These calculated values have been blurred a little, so none is exact

## polar orthorhombic HfO2, empty O lattice site next to Al at a site normally held by Hf
approximate HSE06 results
ε(+1/0) above the valence band maximum: 3.69 eV

## wurtzite BeO, interstitial Si atom carrying total charge 0
approximate HSE06 results
remark: The test that the top is a first-order saddle didn't settle
kinetic barrier to long-range diffusion (within the (0 0 1) plane): 0.93 eV

## beta-Ga2O3, one H atom in an interstitial position paired with substitutional N on the O site at nearest-neighbour distance
approximate HSE06 results
association energy for N_O(-1) + H_i(+1) → N_O–H_i(0): 1.49 eV

## wurtzite GaN [P63mc], Ca on Ga's site next to Sn on Ga's site
approximate HSE06 results
binding energy (attraction positive) for Ca_Ga(-1) + Sn_Ga(+1) → Ca_Ga–Sn_Ga(0): 0.46 eV

## diamond, sulfur in place of one carbon atom paired with an extra, interstitial hydrogen atom
approximate HSE06 results
energy released by the reaction S_C(0) + H_i(0) → S_C–H_i(0): 3.23 eV

## SnO2 [P42/mnm], Ni(i) in charge state +2, rutile, unpaired electrons: 2
approximate r2SCAN results
remark: By the program's test, r2SCAN's top is a crossing of two electronic states, and not a smooth saddle
kinetic barrier to long-range diffusion (along [0 0 1]): 1.16 eV

## zinc-blende CdTe [F-43m], Cd vacancy next to a single Cd vacancy
approximate HSE06 results
remark: v_Cd–v_Cd(0) can rearrange into a lower defect; the host may rearrange around v_Cd–v_Cd(0); v_Cd–v_Cd can rearrange into a lower defect
binding energy with the Fermi level at the valence band's top: 0.64 eV

## SiGe, ordered as zinc blende (the real alloy is random), B substituting for Si paired with the Ge vacancy
approximate HSE06 results
remark: B_Si–v_Ge(-1) can rearrange into a lower defect; B_Si–v_Ge(-2) can rearrange into a lower defect
thermodynamic -1/-2 level above the valence band: 0.7 eV

## wurtzite AlN, interstitial N beside Sc on the Al site
approximate HSE06 results
thermodynamic charge transition level (+2/+1) from the valence band: 0.81 eV

## monoclinic ZrO2, Nb_Zr substitution beside a Mg_Zr substitution
approximate HSE06 results
binding energy (attraction positive) for Mg_Zr(-2) + Nb_Zr(-1) → Mg_Zr–Nb_Zr(-3): -0.34 eV

## silicon, Sn_Si-Cl_i complex
approximate HSE06 results
reaction energy gain for Sn_Si(0) + Cl_i(0) → Sn_Si–Cl_i(0): -0.28 eV

## TiO2, Hf(Ti) diffusing via V(Ti) in charge state -4, anatase
approximate r2SCAN results
remark: The r2SCAN search in 216 sites also met a path whose top is at only about 2.3 eV
hopping barrier for long-range diffusion (within the (1 0 -1) plane): 2.7 eV